{"compound": "orthorhombic GaZn5Nb4Ta2Ca2", "space_group": "Immm, orthorhombic", "system": "neutral niobium vacancy, in the niobium-rich limit", "method": "ML-r2SCAN", "E_f [eV]": 2.12}
{"compound": "Y(10-10) contact to monolayer Sb2Te3", "method": "ML-r2SCAN+rVV10 with HSE06 band edges", "remark": "this method failed a lab check", "n-SBH [eV]": 0.02}
{"compound": "Mo(100) [Im-3m]/Te2SO7(010) [Pmn2_1] interface", "method": "ML-r2SCAN+rVV10", "remark": "this method failed a lab check", "W_sep [J/m2]": 1.49}
{"compound": "trigonal GaInMgF6", "space_group": "P312, trigonal", "method": "ML-r2SCAN", "K0 [GPa]": 39.8}